According to ML-r2SCAN, the (331) surface plane of cubic HoZr3Ir2 in Fd-3m, cubic has a work function of 3.37 eV.
At the ML-r2SCAN level, In and Y on each other's sites in YNi2In in Fm-3m (charge: 0) shows a ΔE for site exchange of a nearby atom pair of 1.32 eV.
At the ML-r²SCAN+rVV10 level, Li (110) deposited on ReB2 (10−10) (rhenium diboride type) (remark: this method failed a lab check) shows an ideal work of separation of 2.93 J/m2.
According to ML-r2SCAN, the (110) surface plane of monoclinic CaCo3 in C2/m, monoclinic has a work function of 2.83 eV.
At the ML-r2SCAN level, monoclinic BaTa6O16 in Cm, monoclinic shows a hole mass of 4.2 m_0.
At the ML-HSE06 level, cubic YNi3O4 in Pm-3n, cubic shows an estimated VBM–CBM gap of 0.00 eV.
At the ML-DD-RSH-CAM level, O on F's site in CaF2 in Pnma (remark: further charges may be stable) shows a (0/1−) level relative to the valence band maximum of 6.82 eV.
According to ML-r²SCAN and r²SCAN+rVV10, orthorhombic CaCl2·2H2O in Pbcn, orthorhombic has a static relative permittivity of 5.65.